Properties predicted by machine learning for possibly hypothetical materials (not calculations).

ML-PBEsol gives the (301) face of orthorhombic ZrWIr in Imma, orthorhombic a work function of 4.1 eV.
ML-r2SCAN predicts that the (112) face of orthorhombic La6Sc5 in Cmmm, orthorhombic has a work function of 3.1 eV.
ML-r2SCAN gives the (211) face of tetragonal BaAs2P4 in I4/mmm, tetragonal a work function of 4.2 eV.
ML-r2SCAN gives the (010) face of orthorhombic Ca2Al3Zn7Co3Ag2 in Imm2, orthorhombic a work function of 3.9 eV.
ML-r2SCAN gives the (102) face of tetragonal CuMgS2 in I-42d, tetragonal a work function of 5.8 eV.
ML-r2SCAN gives the (101) face of orthorhombic Hf2Pt in Fddd, orthorhombic a work function of 4.0 eV.
ML-r2SCAN+rVV10 gives the (023) surface of Sn3Se3S in Cmcm a work function of 4.9 eV.
ML-r2SCAN gives the (103) face of tetragonal LaIr2Ti2 in I4/mmm, tetragonal a work function of 3.3 eV.
ML-PBEsol predicts that the (100) face of monoclinic Pb6O in C2/m, monoclinic has a work function of 3.8 eV.
ML-r2SCAN gives the (101) face of tetragonal Y3Ni4S4C3 in I4/mmm, tetragonal a work function of 4.2 eV.
ML-r2SCAN predicts that the (110) face of orthorhombic CaFe2SiC in Cmcm, orthorhombic has a work function of 2.7 eV.
ML-r2SCAN predicts that the (110) face of tetragonal YZrGa in I4/mmm, tetragonal has a work function of 3.5 eV.
ML-r2SCAN predicts that the (107) face of tetragonal Ba4Ca3 in I4/mmm, tetragonal has a work function of 2.5 eV.
ML-r2SCAN+rVV10 gives the (0001) surface of CoTi3S6 in P-31c a work function of 4.8 eV.
ML-r2SCAN gives the (10-10) face of hexagonal TaRu3 in P63/mmc, hexagonal a work function of 4.7 eV.
ML-r2SCAN gives the (001) surface of La8Dy3Mg4Co3 in C2 a work function of 2.9 eV.